Properties predicted by machine learning

formula  symmetry  case  functional  remark  result
Ti4Cd3Pb  R3m, #160  -  ML-PBEsol  -  estimated band gap 0.00 eV
Cr2MnFe  F-43m, #216  neutral Cr vacancy, Cr-rich  ML-r2SCAN  -  defect formation energy 1.36 eV
ZrSi2N4  P31, #144  -  ML-r2SCAN  -  mean electron mass 2.10 electron masses
RbBS3  P21/c, #14  N incorporated on the S sublattice  ML-HSE06  further charges may be stable  transition level above valence band (0/-1) 1.26 eV
amorphous Si63Al12B13Ca12 oxide  -  -  ML-r²SCAN with HSE06's shift  a learned potential made the glass; this method failed a lab check  estimated Tauc gap 7.08 eV
La3AlTe6  Cmc21, #36  -  ML-r²SCAN+rVV10  without LO-TO splitting  top optical phonon 297 cm⁻¹
interface of LaAlO3 with Sr0.5Ca0.5Sn0.75Ge0.25O3 (substrate: PbZr0.25Ti0.75O3(001))  -  -  an ML model of a dielectric-dependent hybrid + spin-orbit coupling  this method failed a lab check  hole barrier from the first layer into the second 0.67 eV
MnCo4  Immm, #71  -  ML-r2SCAN  -  energy of formation -0.03 eV per atom
monolayer WSSe (Se side down) on NbN(100)  -  -  ML-r²SCAN+rVV10  -  unrelaxed work of separation 0.78 J/m²
Nb4Mo5W5  Imma, #74  (001) slab  ML-LDA  -  surface energy 3.28 J/m²
monolayer BiOI/Ir(100) interface  -  -  ML-r²SCAN+rVV10 with HSE06 band edges  this method failed a lab check  electron barrier -0.34 eV
Rb2La2MgCdSe6  C2, #5  -  ML-r2SCAN  -  hole mass 1.71 m_e
Sr2Mg3Cu9O16  I4/mmm, #139  (112) slab  ML-r2SCAN  -  work function 5.15 eV
Sb2TeO6  P-31m, #162  (0001) slab  ML-r²SCAN+rVV10  -  ionization potential 5.37 eV
PSb3S6  P21/m, #11  (001) slab, from the bulk band edges  ML-HSE06  -  ionization potential 5.89 eV
NiIn3H  Pm-3m  (111) surface  ML-r2SCAN  -  surface energy 0.51 J/m²